Estimated by a model fitted to DFT

Compound; Case; Functional; Remark; Result
monoclinic HfO2; interstitial Li paired with an extra, interstitial O atom; ML-predicted HSE06; shallow levels aren't counted; transition level above valence band (+2/+1) 0.6 eV
4H-SiC; C-site Mo with an adjacent C vacancy, q = +3; ML-r2SCAN; -; migration enthalpy 4.98 eV